Estimated by a model fitted to DFT

Fd-3m LaRh2(100)/Pm-3n V3Ge(100) interface by surrogate r2SCAN+rVV10 -> work of separation 4.2 J/m^2
P6/mmm NbB2(0001)/F-43m BN(100) interface by surrogate r2SCAN+rVV10 (remark: this method failed a lab check: work of separation) -> work of separation 4.6 J/m^2
C2/c Y2MoO6(100)/R-3c Ga2O3(10-11) interface by surrogate r2SCAN+rVV10 -> work of separation 1.4 J/m^2
F-43m GaN(111)B on Fm-3m Li2O(111) by surrogate r2SCAN+rVV10 -> work of separation 1.9 J/m^2
P42/mnm Ti2N(110) on I41/amd Sn(101) by surrogate r2SCAN+rVV10 -> work of separation 3.6 J/m^2
Pm-3m NdB6(111) on R-3 La4Ti3O12(0001) by surrogate r2SCAN+rVV10 (remark: this method failed a lab check: work of separation) -> work of separation 1.5 J/m^2
I4/m Ti5Se4(110)/Pnma Sr2Si(100) interface by surrogate r2SCAN+rVV10 (remark: this method failed a lab check: work of separation) -> work of separation 0.9 J/m^2
Fm-3m Co2MnGe(110)/I4/mmm Sr2TiO4(001) interface by surrogate r2SCAN+rVV10 (remark: this method failed a lab check: work of separation) -> work of separation 1.3 J/m^2
film of Pb(111) on VSi2(0001) (C40 type) by surrogate r2SCAN+rVV10 (remark: this method has passed no lab check, and failed one on pairs that react) -> work of separation 1.4 J/m^2
P63/mmc Re(0001) on Fm-3m DyH2(111) by surrogate r2SCAN+rVV10 -> work of separation 2.9 J/m^2
P6_3/mmc Ti2AlN(0001)/P6_3mc ZnS(0001)A interface by surrogate r2SCAN+rVV10 (remark: this method failed a lab check: work of separation) -> work of separation 2.2 J/m^2
R-3c Ga2O3(01-12)/R-3c RhF3(01-12) interface by surrogate r2SCAN+rVV10 -> work of separation 1.7 J/m^2
P-6m2 LiPd(0001) on Pmc21 AlGaN2(110) [wurtzite (10-10)] by surrogate r2SCAN+rVV10 (remark: this method failed a lab check: work of separation) -> work of separation 2 J/m^2
P6_222 TaGe2(10-11)/P2_1/c ZnAs2(100) interface by surrogate r2SCAN+rVV10 (remark: this method failed a lab check: work of separation) -> work of separation 1.3 J/m^2
I4_1/a CaMoO4(112)/R-3m SrZrN2(10-14) interface by surrogate r2SCAN+rVV10 -> work of separation 1 J/m^2
Cmcm ScGe(111)/I4/mmm In(001) interface by surrogate r2SCAN+rVV10 -> work of separation 1.3 J/m^2